Machine-learning estimates, not calculations

compound & functional & remark & result \\
\hline
bcc tungsten (111)/rhombohedral nickel subsulfide (21$\bar{3}$1) stack & ML-r²SCAN+rVV10 & - & work per unit area to separate the interface into two free surfaces 3.54 J/m^2 \\
tetragonal pentatantalum trisilicide (101)/hexagonal potassium phosphide (10$\bar{1}$0) stack & ML-r²SCAN+rVV10 & this method failed a lab check: work of separation & work per unit area to separate the interface into two free surfaces 1.33 J/m^2 \\
hexagonal La$_{10}$Si$_{8}$O$_{3}$ (10$\bar{1}$0)/rutile iridium oxide (100) stack & ML-r²SCAN+rVV10 & - & work per unit area to separate the interface into two free surfaces 4.04 J/m^2 \\
tetragonal zinc germanium phosphide (101)/cubic cadmium fluoride (110) stack & ML-r²SCAN+rVV10 & - & work per unit area to separate the interface into two free surfaces 1.04 J/m^2 \\
cubic cadmium sulfide (110)/defect chalcopyrite zinc indium telluride (001) stack & ML-r²SCAN+rVV10 & - & work per unit area to separate the interface into two free surfaces 0.48 J/m^2 \\
orthorhombic SrNbO$_{3}$ (100)/tetragonal CuBSe$_{2}$ (101) stack & ML-r²SCAN+rVV10 & this method failed a lab check: work of separation & work per unit area to separate the interface into two free surfaces 1.42 J/m^2 \\
TiAl(101) on N-ended Ti3AlN(001) (antiperovskite structure) & ML-r²SCAN+rVV10 & this method has passed no lab check, and failed one on pairs that react & reversible work per unit area to separate the interface into two free surfaces 3.07 J/m^2 \\
Fm-3m Au(110) on F-43m GaAs(110) & ML-r²SCAN+rVV10 & this method failed a lab check: work of separation & work per unit area to separate the interface into two free surfaces 1.35 J/m^2 \\
orthorhombic Gd$_{3}$NbO$_{7}$ (010)/rhombohedral RbSmO$_{2}$ (10$\bar{1}$4) stack & ML-r²SCAN+rVV10 & - & work per unit area to separate the interface into two free surfaces 1.1 J/m^2 \\
P-6m2 TaN(10-11) on Pbcn CaNb2O6(100) & ML-r²SCAN+rVV10 & this method failed a lab check: work of separation & work per unit area to separate the interface into two free surfaces 2.49 J/m^2 \\
cubic sodium chloride (100)/tetragonal germanium dioxide (100) stack & ML-r²SCAN+rVV10 & - & work per unit area to separate the interface into two free surfaces 0.2 J/m^2 \\
half-Heusler TmNiSb (110)/cubic strontium sulfide (100) stack & ML-r²SCAN+rVV10 & - & work per unit area to separate the interface into two free surfaces 0.87 J/m^2 \\
tetragonal Zr$_{3}$Te (100)/cubic cadmium sulfide (100) stack & ML-r²SCAN+rVV10 & this method failed a lab check: work of separation & work per unit area to separate the interface into two free surfaces 2.64 J/m^2 \\
Pm-3m LaPb3(110) on P4132 Mo3Al2C(100) & ML-r²SCAN+rVV10 & - & work per unit area to separate the interface into two free surfaces 2.29 J/m^2 \\
monoclinic niobium diarsenide (10$\bar{1}$)/monoclinic tantalum diarsenide (20$\bar{1}$) stack & ML-r²SCAN+rVV10 & - & work per unit area to separate the interface into two free surfaces 1.38 J/m^2 \\
orthorhombic AuSn$_{4}$ (001)/tetragonal titanium aluminide (101) stack & ML-r²SCAN+rVV10 & - & work per unit area to separate the interface into two free surfaces 2.05 J/m^2 \\
hexagonal titanium monoselenide (10$\bar{1}$0)/cubic trimolybdenum silicide (100) stack & ML-r²SCAN+rVV10 & - & work per unit area to separate the interface into two free surfaces 2.49 J/m^2 \\
hexagonal tantalum diboride (0001)/orthorhombic YGe (001) stack & ML-r²SCAN+rVV10 & - & work per unit area to separate the interface into two free surfaces 3.06 J/m^2 \\
pentatungsten trisilicide (101) (W5Si3 structure)/cerium (111) interface & ML-r²SCAN+rVV10 & this method has passed no lab check, and failed one on pairs that react & reversible work per unit area to separate the interface into two free surfaces 3.39 J/m^2 \\
Pm-3m HfIr3(111) on P63/mmc Ta2GaC(0001) & ML-r²SCAN+rVV10 & - & work per unit area to separate the interface into two free surfaces 5.98 J/m^2 \\
hexagonal Nb$_{4}$AlC$_{3}$ (0001)/hexagonal gallium nitride (11$\bar{2}$0) stack & ML-r²SCAN+rVV10 & this method failed a lab check: work of separation & work per unit area to separate the interface into two free surfaces 2.98 J/m^2 \\
bismuth oxide (010) (bismite structure)/silver (001) interface & ML-r²SCAN+rVV10 & this method failed a lab check: a work of adhesion's change between two substrates & reversible work per unit area to separate the interface into two free surfaces 0.67 J/m^2 \\
cubic TmMg (110)/monoclinic Ta$_{6}$S (10$\bar{1}$) stack & ML-r²SCAN+rVV10 & - & work per unit area to separate the interface into two free surfaces 2.84 J/m^2 \\
germanium dioxide (101) (rutile structure)/rhodium (001) interface & ML-r²SCAN+rVV10 & this method failed a lab check: a work of adhesion's change between two substrates & reversible work per unit area to separate the interface into two free surfaces 2.17 J/m^2 \\
P-62m Pd2Si(0001) on P6222 TaGe2(0001) & ML-r²SCAN+rVV10 & - & work per unit area to separate the interface into two free surfaces 2.9 J/m^2 \\
tetragonal Si$_{3}$Ge (112) [diamond structure (110)]/perovskite gadolinium orthogallate (100) stack & ML-r²SCAN+rVV10 & - & work per unit area to separate the interface into two free surfaces 1.99 J/m^2 \\
hexagonal Ti$_{2}$GaC (0001)/δ-NbN (100) stack & ML-r²SCAN+rVV10 & - & work per unit area to separate the interface into two free surfaces 3.7 J/m^2 \\
tetragonal NiSi$_{3}$P$_{4}$ (102)/orthorhombic lanthanum indate (100) stack & ML-r²SCAN+rVV10 & - & work per unit area to separate the interface into two free surfaces 1.48 J/m^2 \\
cubic dititanium carbide (100)/cation-ordered rock-salt lithium orthoniobate (100) stack & ML-r²SCAN+rVV10 & this method failed a lab check: work of separation & work per unit area to separate the interface into two free surfaces 2.54 J/m^2 \\
anti-ThCr2Si2-type Gd$_{2}$BiO$_{2}$ (001)/rhombohedral yttrium oxyfluoride (01$\bar{1}$2) stack & ML-r²SCAN+rVV10 & this method failed a lab check: work of separation & work per unit area to separate the interface into two free surfaces 1.59 J/m^2 \\
beryllium aluminate (100) (olivine structure)/tantalum (110) interface & ML-r²SCAN+rVV10 & this method failed a lab check: a work of adhesion's change between two substrates & reversible work per unit area to separate the interface into two free surfaces 2.01 J/m^2 \\
Fm-3m Co2MnSi(211) on Fm-3m Ca(100) & ML-r²SCAN+rVV10 & - & work per unit area to separate the interface into two free surfaces 2.47 J/m^2 \\